# Properties predicted by machine learning for known or invented materials

crystal; theory; remark; ideal work of separation [J/m^2]
V(110) on SnO(001) (litharge structure); ML-r2SCAN+rVV10; this method failed a lab check; 1.75
film of Bi(0001) on Ta-terminated Ta2AlC(0001); ML-r2SCAN+rVV10; this method failed a lab check; 1.87
film of Au(001) on Si-terminated W5Si3(110); ML-r2SCAN+rVV10; this method failed a lab check; 2.50
film of Cd(0001) on C49-type TiSi2(111); ML-r2SCAN+rVV10; this method failed a lab check; 1.11
film of Bi(0001) on YAlO3(100); ML-r2SCAN+rVV10; this method failed a lab check; 0.42
film of Cd(0001) on polar orthorhombic hafnia-type ZrO2(100); ML-r2SCAN+rVV10; this method failed a lab check; 0.49
film of Sb(0001) on Si-terminated V3Si(111); ML-r2SCAN+rVV10; this method failed a lab check; 1.90
film of Pt3Sn(111) on ZrN(110); ML-r2SCAN+rVV10; this method failed a lab check; 3.38
K(110) on LaScO3(010) (orthorhombic perovskite structure); ML-r2SCAN+rVV10; this method failed a lab check; 1.09
film of Mo(110) on C54-type TiSi2(001); ML-r2SCAN+rVV10; this method failed a lab check; 4.62
film of Cu(111) on BaO(001); ML-r2SCAN+rVV10; this method failed a lab check; 0.81
film of Re(0001) on VN(110); ML-r2SCAN+rVV10; this method failed a lab check; 4.35
film of Cu(111) on Hf-terminated SrHfO3(010); ML-r2SCAN+rVV10; this method failed a lab check; 1.17
Mg(0001) on Bi2O3(−101) (bismite structure); ML-r2SCAN+rVV10; this method failed a lab check; 1.17
film of TiN(001) on B-terminated ScB2(11−21); ML-r2SCAN+rVV10; this method failed a lab check; 2.36
film of Pb(001) on BiOCl(001); ML-r2SCAN+rVV10; this method failed a lab check; 0.27